Compound	Symmetry	Case	Theory	Remark	Result
CuPtF6	P-1	-	ML-r²SCAN	-	conduction-band effective mass 8.4 m_0
BiCdO$_{2}$I	P2$_{1}$2$_{1}$2, orthorhombic	-	ML-r²SCAN	-	ε$_{∞}$ (r2SCAN) 5.26
Ti host with Mg solute at T = 650 K	-	-	ML-r²SCAN	-	free energy of grain boundary segregation -0.17 eV
a-In$_{6}$Sb$_{18}$P$_{76}$ (at.%)	-	-	ML-r²SCAN with HSE06's shift	a learned potential made the glass; this method failed a lab check	estimated Tauc band gap 0.87 eV
Lu$_{71}$Ge$_{29}$ metallic glass (at.%)	-	-	ML-r²SCAN+rVV10	a learned potential made the glass	dens. 10.60 g/cm3
CdCr$_{2}$Se$_{4}$	P$\bar{1}$, triclinic	Cd vacancy, growth conditions most conducive to defect formation	ML-r²SCAN with HSE06 band edges	further charges may be stable	formation energy with the Fermi level at midgap 0.35 eV
CdTe(111)A on top of trigonal La$_{2}$O$_{3}$(0001), lattice match 2	-	-	ML-r²SCAN+rVV10	this method failed a lab check	work of separation (WoS) 0.54 J/m2
ZnLuF$_{5}$	Pca2$_{1}$, orthorhombic	-	ML-DD-RSH-CAM	-	estimated energy band gap 10.73 eV
amorphous Al60B24Si16 oxide	-	-	ML-r²SCAN+rVV10	a learned potential made the glass	elastic modulus 104 GPa
MgAl$_{2}$C$_{2}$	P$\bar{3}$m1, trigonal	vacancy-mediated Al self-diffusion, ion charge: 3, path: the easiest	ML-r²SCAN on a learned potential's paths	-	migration barrier 1.15 eV
La0.5Y0.5ScO3/SrTi0.25Ge0.75O3 on YScO3(001)	-	-	an ML model of a dielectric-dependent hybrid with spin–orbit coupling	this method failed a lab check	valence-band offset (La$_{0.5}$Y$_{0.5}$ScO$_{3}$ minus SrTi$_{0.25}$Ge$_{0.75}$O$_{3}$) -0.14 eV
CrMnNi6	P4/mmm	-	ML-r²SCAN	-	modulus of rigidity (G) 104 GPa